Estimates, from a fitted model

Columns: ML-estimated enthalpy of formation [eV/atom]; ML-estimated highest phonon frequency [cm-1]
Mg2TaN3 (magnesium tantalum nitride) is -1.3 745
AlB3Cl12 is -1.3 904
Sm3GdPd2 is -0.65 144
Ag6As4S9 is -0.16 394
SWO4 (Cmmm) is -1.6 1082
Ta2O0.086N0.774 is -0.9 629
GdClO3 is -1.7 894
Tl4TeS6 is -0.22 361
BF4 is -2.6 1162
S7SbTb3 is -1.7 367
Ba-Ni compound BaNi is -0.05 212
Ge0.85Sn0.15 (Fd-3m) is 0.02 289
I3Ag4 is -0.26 149
Pt6Ge5 (platinum germanide) is -0.45 256
GdSi0.3Ge0.7 is -0.9 286
tricalcium diphosphide is -1.3 297